Rough figures, taken from calculations and perturbed at random.

As for the Zr2Rh/Ge (001) interface (remark: this method failed its lab check), the electron barrier with approximate r2SCAN with HSE06 band edges comes out at 0.84 eV.
Result for the ErBi/AlN (000-1) interface (remark: this method failed its lab check; 4f levels left out), approximate r2SCAN with HSE06 band edges level, electron barrier: about 2.77 eV.
Entry for Pm-3m NiAl(110) on I4/mcm SrS2(100) (remark: this method failed a lab check: a barrier's change between two metals on one substrate): approximate r2SCAN+rVV10 with HSE06 band edges electron barrier = 1.53 eV.
The approximate r2SCAN+rVV10 with HSE06 band edges value of the electron barrier for a cubic ScAl3 (111) contact to rhombohedral Bi2Se3 (0001) (remark: this method failed a lab check: a barrier's change between two metals on one substrate) is -0.68 eV.
The electron barrier for amorphous La2O3 on 4H-SiC (remark: a learned potential made the glass; this method failed a lab check: barrier for electrons), according to approximate r2SCAN with hybrid band edges, is about -0.22 eV.
Approximate r2SCAN+rVV10 with HSE06 band edges puts the electron barrier for single-layer SnS2 on a Cu (110) electrode (remark: the sheet didn't stay whole; this method failed a lab check: a barrier's change between two contacts, against spectra) at -0.18 eV.
In the approximate r2SCAN+rVV10 with HSE06 band edges description of single-layer HfS2 on a Zn (0001) electrode (remark: this method failed a lab check: a barrier's change between two contacts, against spectra), the electron barrier is 0.30 eV.
